Approximate values from a learned model for possibly hypothetical materials (not calculations):

orthorhombic MnN48W23 (C222)
functional: ML-r2SCAN meta-GGA
magnetic moment per atom: 0.026 μB per atom

rhombohedral Cr6Te8Y (R-3)
functional: ML-r2SCAN meta-GGA
magnetic moment per atom: 0.620 μB per atom

tetragonal GaRh2Y5 (I4/mcm)
functional: ML-r2SCAN meta-GGA
magnetic moment per atom: 0.012 μB per atom

monoclinic Ga2IrMg8 (C2/m)
functional: ML-revTPSS
magnetic moment per atom: 0.000 μB per atom

tetragonal GaGe4In3Na4S16 (P-4)
functional: ML-r2SCAN+rVV10
magnetic moment per atom: 0.000 μB per atom

tetragonal Al8Ge10Tc9 (I4mm)
functional: ML-r2SCAN meta-GGA
magnetic moment per atom: 0.000 μB per atom

trigonal Cs6F18LiPu4Tl (P-3m1)
functional: ML-r2SCAN+rVV10
magnetic moment per atom: 0.565 μB per atom

cubic Ga2Ge (Fd-3m)
functional: ML-r2SCAN meta-GGA
magnetic moment per atom: 0.000 μB per atom